## Ni3HfO5 in Pmma
ML-r²SCAN results
α_V/3 at room temperature: 8.6 ×10⁻⁶ K⁻¹

## K2LiCa3PaAl2F20 in Imma
ML-r²SCAN, quasi-harmonic to first order results
r2SCAN-calculated average linear thermal expansivity at room temperature: 22.0 ×10⁻⁶ K⁻¹

## TiTaC in P-1
ML-r²SCAN, quasi-harmonic to first order results
r2SCAN-calculated average linear thermal expansivity at room temperature: 5.0 ×10⁻⁶ K⁻¹

## HgZn3S4 in P-43m
ML-r²SCAN results
α_V/3 at room temperature: 7.1 ×10⁻⁶ K⁻¹

## Cr10N9 in P-6m2
ML-r²SCAN results
α_V/3 at room temperature: 7.1 ×10⁻⁶ K⁻¹

## BaO in P42/mnm
ML-r²SCAN, quasi-harmonic to first order results
r2SCAN-calculated average linear thermal expansivity at room temperature: 7.8 ×10⁻⁶ K⁻¹

## AsS2 in P-3m1
ML-r²SCAN results
α_V/3 at room temperature: 20.9 ×10⁻⁶ K⁻¹

## Ge3Zn3Sb4 in I-43d
ML-r²SCAN, quasi-harmonic to first order results
r2SCAN-calculated average linear thermal expansivity at room temperature: 12.7 ×10⁻⁶ K⁻¹